Q: What does ML-r²SCAN give for triclinic Mg3Na2Si4As8 (P1, No. 1)?
A: The ε_∞ (r2SCAN) is 8.4.

Task: estimate the ML-r²SCAN result for a (110)-oriented surface of cubic CaO (Fm-3m, No. 225).
Answer: surface energy 1.46 J m-2

Task: estimate the ML-r2SCAN+rVV10 result for a (111)-oriented surface of orthorhombic TaON (Pbca, No. 61).
Answer: surface energy 1.75 J m-2

Q: What does ML-HSE give for tetragonal Au6CdMn2F24 (P4/mcc, No. 124)?
A: The predicted band gap E_g is 2.32 eV.

Q: What does ML-HSE06+SOC give for an In0.25Al0.5625Ga0.1875N/GaN heterostructure grown on Al0.625Ga0.375N(0001) (remark: this method failed a lab check)?
A: The valence band step from GaN to In0.25Al0.5625Ga0.1875N is -0.07 eV.

Q: What does ML-r²SCAN give for rhombohedral SrHf4P6Se24 (R-3, No. 148)?
A: The ε_inf is 6.73.

Task: estimate the ML-r2SCAN+rVV10 result for WSi2N4 monolayer supported on PtTe2.
Answer: energy per unit area to separate the interface into unrelaxed slabs 0.28 J m-2

Task: estimate the ML-r2SCAN+rVV10 result for tetragonal CoCaC (P4_2/nnm, No. 134).
Answer: bulk modulus K 93 GPa

Task: estimate the ML-r2SCAN and HSE06 result for monoclinic Ag2HfB2O6 (C2/m, No. 12).
Answer: ε_inf 3.53

Q: What does ML-r²SCAN give for Ga3AlP4 (I-42m)?
A: The ε_∞ (r2SCAN) is 8.8.

Q: What does ML-r2SCAN+rVV10 give for the (-111) surface of Sn2Se3S (P-1) (from the bulk band edges)?
A: The ionisation energy is 6.34 eV.

Q: What does ML-r²SCAN give for the (11-20) surface of CeFe3CoGe (P3m1)?
A: The WF is 3.72 eV.

Task: estimate the ML model of a learned potential result for Ti0.35Sc0.33Si0.32Ox glass.
Answer: dens. 3.39 g/cm^3

Q: What does ML-r2SCAN+rVV10 give for amorphous Nb84Ge16 oxide (remark: a learned potential made the glass)?
A: The Young's modulus (Y) is 62 GPa.

Task: estimate the ML-r2SCAN with HSE06 band edges result for La2Ni3 on GaP(110) (remark: this method failed a lab check).
Answer: n-type Schottky barrier 1.19 eV

Q: What does ML-r²SCAN give for a (211)-oriented surface of cubic Fe7ZnScCa12 (Im-3, No. 204)?
A: The WF is 2.78 eV.

Q: What does ML-r2SCAN+rVV10 give for Pm-3m YPd3(100) on P-4m2 InGaP2(001) [zincblende (100)] (remark: this method failed a lab check)?
A: The work of separation is 2.72 J m-2.

Task: estimate the ML-r2SCAN+rVV10 with HSE06 band edges result for an Ag (100) contact on MgGeAs2 (001) (remark: this method failed a lab check).
Answer: n-type Schottky barrier 1.02 eV

Task: estimate the ML-DD-RSH-CAM result for interstitial Ag in AgScS2 (I-42d) (remark: further charges may be stable).
Answer: (0/+) charge transition level above the VBM 3.16 eV

Q: What does ML-r²SCAN give for a (13-3)-oriented surface of monoclinic Ca4EuO10B3 (Cm, No. 8)?
A: The surface energy is 0.97 J m-2.

Q: What does an ML model of a dielectric-dependent hybrid+SOC give for PbZr0.25Sn0.75O3/Ca0.5Pb0.5Zr0.5Hf0.5O3 on PrScO3(001) (remark: this method failed a lab check)?
A: The conduction band step from PbZr0.25Sn0.75O3 to Ca0.5Pb0.5Zr0.5Hf0.5O3 is 1.60 eV.

Q: What does ML-HSE06 on a learned potential's paths give for Se migration by the vacancy mechanism in Zn3SeS2 (Fdd2) (charge: 2, path: the easiest)?
A: The migration barrier is 1.64 eV.

Task: estimate the ML-r2SCAN+rVV10 result for Pt(001) on Mo2C(111) (ζ-Fe2N structure) (remark: this method failed a lab check).
Answer: work of separation 4.45 J m-2

Task: estimate the ML-r2SCAN+rVV10 result for Rb3AsTe3 (C2/c).
Answer: CBM effective mass 1.13 m_0